At the ML-r2SCAN+rVV10 with HSE06 band edges level, a Zr$_{\mathrm{S}}$ center in Ge$_{4}$Se$_{3}$S [P-1] (remark: further charges may be stable) shows a (0/1-) level relative to the valence band maximum of 0.8 eV. At the ML-DFT-HSE06 level, a Mo$_{\mathrm{Be}}$ center in beryllium molybdate (BeMoO$_{4}$) [P-43m] (remark: further charges may be stable) shows a (0/1-) level relative to the valence band maximum of 5.0 eV. According to ML-r2SCAN with HSE06 band edges, an Y$_{\mathrm{Se}}$ center in AgYSe$_{2}$ [I-42d] (remark: further charges may be stable) has a (0/1-) level relative to the valence band maximum of 2.0 eV. At the ML-DFT-HSE06 level, a Pm$_{\mathrm{Mg}}$ center in LiMg$_{4}$Os$_{2}$H$_{13}$ [P6$_{3}$/mmc] (remark: further charges may be stable; 4f levels left out) shows a (0/1-) level relative to the valence band maximum of 4.3 eV. At the ML-PBE0 level, an Al$_{\mathrm{Ge}}$ center in germanium dioxide (GeO$_{2}$) [P3$_{1}$21] (remark: further charges may be stable) shows a (0/1-) level relative to the valence band maximum of 2.1 eV. According to ML-DD-RSH-CAM, N on O's site in Bi3(TeO6)(AlO3) [P63] (remark: further charges may be stable) has a (0/1-) level relative to the valence band maximum of 1.9 eV. At the ML-r2SCAN with HSE06 band edges level, a P$_{\mathrm{Cr}}$ center in Mg$_{2}$Zr$_{2}$Ti$_{3}$Cr$_{2}$O$_{15}$ [C2/c] (remark: further charges may be stable) shows a (0/1-) level relative to the valence band maximum of 3.9 eV. According to ML-r2SCAN with HSE06 band edges, a Ra$_{\mathrm{Fe}}$ center in Ra$_{3}$Fe$_{4}$O$_{9}$ [R-3m] (remark: further charges may be stable) has a (0/1-) level relative to the valence band maximum of 1.3 eV. At the ML-DFT-HSE06 level, a F$_{\mathrm{O}}$ center in Gd$_{3}$Mo$_{4}$O$_{16}$F [P-1] (remark: further charges may be stable) shows a (0/1-) level relative to the valence band maximum of 4.9 eV. At the ML-r2SCAN+rVV10 with HSE06 band edges level, a N$_{\mathrm{C}}$ center in C$_{12}$H$_{15}$NO$_{6}$ [P2$_{1}$] (remark: further charges may be stable) shows a (0/1-) level relative to the valence band maximum of 2.5 eV. According to ML-DFT-HSE06, a N$_{\mathrm{O}}$ center in zinc tantalate (ZnTa$_{2}$O$_{6}$) [Pbcn] (remark: further charges may be stable) has a (0/1-) level relative to the valence band maximum of 1.7 eV. At the ML-DFT-HSE06 level, P on Se's site in In4Se5S [I-4m2] (remark: further charges may be stable) shows a (0/1-) level relative to the valence band maximum of 0.5 eV. According to ML-DD-RSH-CAM, Mg on Lu's site in Lu2Si2O7 [C2/m] (remark: further charges may be stable) has a (0/1-) level relative to the valence band maximum of 2.4 eV. According to ML-DD-RSH-CAM, a V$_{\mathrm{Bi}}$ center in CsBe$_{3}$GaBi$_{6}$P$_{2}$ [P2$_{1}$] (remark: further charges may be stable) has a (0/1-) level relative to the valence band maximum of 0.4 eV. At the ML-DFT-HSE06 level, C on O's site in ScCuO2 [P63/mmc] (remark: further charges may be stable) shows a (0/1-) level relative to the valence band maximum of 1.8 eV. According to ML-DFT-HSE06, a Ti$_{\mathrm{Cu}}$ center in LiCuO [I4/mmm] (remark: further charges may be stable) has a (0/1-) level relative to the valence band maximum of 2.3 eV. At the ML-DFT-HSE06 level, a B$_{\mathrm{O}}$ center in NASICON-type NaHf$_{2}$(AsO$_{4}$)$_{3}$ (remark: further charges may be stable) shows a (0/1-) level relative to the valence band maximum of 3.9 eV. At the ML-DFT-HSE06 level, a Sr$_{\mathrm{O}}$ center in Ca$_{2}$PdO$_{4}$ [Pbam] (remark: further charges may be stable) shows a (0/1-) level relative to the valence band maximum of 1.6 eV. According to ML-DD-RSH-CAM, a Cr$_{\mathrm{Sn}}$ center in Ag$_{2}$SnTeSe$_{2}$ [Cmc2$_{1}$] (remark: further charges may be stable) has a (0/1-) level relative to the valence band maximum of 0.4 eV. According to ML-DFT-HSE06, a Cu$_{\mathrm{Zn}}$ center in zinc cyanamide (ZnCN$_{2}$) [I-42d] (remark: further charges may be stable) has a (0/1-) level relative to the valence band maximum of 2.2 eV. At the ML-r2SCAN with HSE06 band edges level, a Sn$_{\mathrm{Bi}}$ center in Bi(BF$_{4}$)$_{3}$ [P6$_{3}$/m] (remark: further charges may be stable) shows a (0/1-) level relative to the valence band maximum of 3.9 eV. At the ML-DD-RSH-CAM level, a Si$_{\mathrm{B}}$ center in BaZn(BO$_{3}$)F [P-6] (remark: further charges may be stable) shows a (0/1-) level relative to the valence band maximum of 5.7 eV. At the ML-r2SCAN with HSE06 band edges level, a Cd$_{\mathrm{In}}$ center in Al$_{2}$Cd$_{2}$InAgS$_{7}$ [R3] (remark: further charges may be stable) shows a (0/1-) level relative to the valence band maximum of 0.6 eV. At the ML-DFT-HSE06 level, a Ru$_{\mathrm{Zn}}$ center in stannite-type CuZn$_{2}$GaS$_{4}$ (remark: further charges may be stable) shows a (0/1-) level relative to the valence band maximum of 2.0 eV.